Values estimated by a neural network for known or invented materials (not calculations):

Compound & Space group & Functional & Shear modulus [GPa] \\
\hline
cubic Ca$_3$CsSb$_4$ & Pm$\bar{3}$m, no. 221 & ML-r²SCAN+rVV10 & 12.7 \\
orthorhombic GaLi$_3$O$_4$Rb$_2$ & Ibam, no. 72 & ML-DFT (r2SCAN) & 31.2 \\
orthorhombic CoCu$_{16}$Ga$_6$La$_6$Pd$_8$ & Pmm2, no. 25 & ML-DFT (r2SCAN) & 36.6 \\
monoclinic Ca$_3$La$_2$Mg$_2$MoO$_{10}$ & Pc, no. 7 & ML-DFT (r2SCAN) & 68 \\
cubic AlLa$_7$ & Fm$\bar{3}$m, no. 225 & ML-DFT (r2SCAN) & 16.9 \\
orthorhombic Au$_3$BiGeTa$_3$ & Imma, no. 74 & ML-DFT (r2SCAN) & 35.4 \\
monoclinic Ho$_2$O$_7$Si$_2$ & P2$_1$/c, no. 14 & ML-DFT (r2SCAN) & 64 \\
trigonal BiPO$_4$ (bismuth(III) phosphate) & P3$_1$21, no. 152 & ML-DFT (r2SCAN) & 34.5 \\
rhombohedral S$_7$Sc$_3$Ti$_2$ & R$\bar{3}$c, no. 167 & ML-r²SCAN+U & 47.7 \\
Ga5C3N & Pnma & ML-DFT (r2SCAN) & 98 \\
orthorhombic OsPdS$_3$ & Pna2$_1$, no. 33 & ML-r²SCAN+rVV10 & 67 \\
monoclinic As$_{15}$AuHg$_8$ & Cm, no. 8 & ML-r²SCAN+rVV10 & 10.7 \\
triclinic Al$_5$B$_6$CoO$_{18}$ & P$\bar{1}$, no. 2 & ML-DFT (r2SCAN) & 157 \\
triclinic As$_2$In$_6$Se$_5$Te & P1, no. 1 & ML-r²SCAN+rVV10 & 16.9 \\
tetragonal Pt$_3$SnSr$_2$Zn$_4$ & P$\bar{4}$m2, no. 115 & ML-DFT (r2SCAN) & 22.1 \\
ScRu3Ge2 & Imma & ML-DFT (LDA) & 86 \\
trigonal Fe$_7$Nb$_4$Si & P$\bar{3}$m1, no. 164 & ML-r²SCAN+rVV10 & 103 \\
tetragonal AsSe$_4$Th$_5$ & I4/mmm, no. 139 & ML-r²SCAN+rVV10 & 35.0 \\
monoclinic Bi$_2$ISe$_3$Tl & Cm, no. 8 & ML-DFT (r2SCAN) & 11.6 \\
Ac2BiCoTiO3 & P4/nmm & ML-DFT (PBEsol) & 47.4 \\
Sc9Sn9Hg2Se36 & R-3m & ML-r²SCAN+rVV10 & 13.5 \\
SnV4O12 & C2 & ML-DFT (r2SCAN) & 24.4 \\
Pr2Fe2In & Immm & ML-DFT (r2SCAN) & 25.4 \\
Y2V10CuRh4 & P63mc & ML-DFT (r2SCAN) & 61 \\